## BaSc2Te4 (space group P2/m)
ML-r2SCAN and r2SCAN+rVV10 results
ionic permittivity: 9